Within ML-optB86b-vdW, La3HfBiSb2H5 (space group P63mc) is found to have a predicted band gap of 0.00 eV.
the hexagonal MoTe2(0001)/tetragonal Ba2HfS4(001) heterojunction was studied in ML-r²SCAN+rVV10 with HSE06 band edges, where its valence offset (film less substrate) equals 0.14 eV.
Migration of the Se vacancy in K2MnSe3S18 (space group Cmcm, orthorhombic) (path: the easiest) was studied in ML-HSE06 on a learned potential's paths, where its migration barrier equals 1.08 eV.
Rb3Mg2ZnF9 (space group P-3m1, trigonal) was studied in ML-r2SCAN meta-GGA, where its hole mass equals 6.9 m_e.
Within ML-r2SCAN meta-GGA, rubidium uranate (space group C2/c, monoclinic) is found to have a hole mass of 4.6 m_e.
Within ML-r2SCAN meta-GGA, Hf18Ti8C3NO6 (space group R-3m) is found to have a predicted band gap of 0.00 eV.
AgZn2(PO4)2 (space group I4cm, tetragonal) (at a temperature of 300 K) was studied in ML-r2SCAN meta-GGA, where its isotopically pure lattice thermal conductivity equals 2.00 W/(m K).
Within ML-r²SCAN+U, the V_Ti^0 defect in Ti2NbO5 (space group P4/mmm, tetragonal) (Ti-rich conditions) is found to have a formation energy of 1.92 eV.
The Bi_Sb defect in BiSb3Te6 (space group C2/m, monoclinic) was studied in ML-DD-RSH-CAM (remark: further charges may be stable), where its transition level above valence band (0/-1) equals 0.63 eV.
PdVGa (space group Imm2, orthorhombic) was studied in ML-r2SCAN meta-GGA, where its plasma frequency equals 2.83 eV.
a Mg3La contact to SiGe(110) was studied in ML-r²SCAN with HSE06 band edges (remark: this method failed a lab check), where its electron barrier equals 0.62 eV.
Within ML-r2SCAN meta-GGA, Li6MgSn2 (space group Pnnm, orthorhombic) is found to have a bulk modulus of 30.0 GPa.
sodium tetrachlorozincate (space group Pnma, orthorhombic) was studied in ML-r2SCAN meta-GGA, where its electronic permittivity by r2SCAN equals 2.45.
Within ML-RPBE, the (0001) surface of V3Sb3S8 (space group R-3m) is found to have an adsorption energy of OH by RPBE of 0.62 eV.
Within an ML model of a dielectric-dependent hybrid with spin–orbit coupling, La0.5Bi0.5Ga0.5Y0.5O3/SrHfO3 on BaSnO3(001) (remark: this method failed a lab check) is found to have an electron barrier from the first layer into the second of 1.41 eV.
Within ML-r2SCAN meta-GGA, AgC3Se5P5(011) surface (space group P2_1/c, monoclinic) is found to have a surface energy of 0.13 J/m².
Ag2Al2GeS6 (space group C2/m, monoclinic) was studied in ML-r²SCANh, where its static dielectric constant equals 9.8.
Within ML-r²SCAN+rVV10, non-crystalline Al0.76Hf0.17Si0.07O0.777N0.562 (remark: a learned potential made the glass) is found to have a density of 4.59 g/cm³.
The Al_Si defect in wurtzite-stannite copper zinc silicon sulfide was studied in ML-HSE06 hybrid DFT (remark: further charges may be stable), where its transition level above valence band (0/-1) equals 0.11 eV.
Zr on Y's site in Y3O4Br (space group Cmcm) (in the growth that favours it most) was studied in ML-r²SCAN with HSE06 band edges (remark: further charges may be stable), where its formation energy with Fermi level in mid gap equals -1.15 eV.
The H_i defect in TiZn3C2N6 (space group P-1, triclinic) was studied in ML-r²SCAN with HSE06 band edges (remark: further charges may be stable), where its transition level above valence band (0/-1) equals 2.58 eV.
Within ML-r²SCAN with HSE06's shift, non-crystalline Al0.47Si0.36Sc0.17O0.672N0.672 (remark: a learned potential made the glass; this method failed a lab check) is found to have a predicted Tauc gap of 4.42 eV.
The (10-1) surface of SrSm2Ga2O7 (space group P21/c) was studied in ML-r2SCAN meta-GGA, where its surface energy equals 1.21 J/m².
Ba2PrZrSn2SbO12 (space group I-4m2) was studied in ML-HSE06 hybrid DFT (remark: 4f levels left out), where its predicted band gap equals 4.23 eV.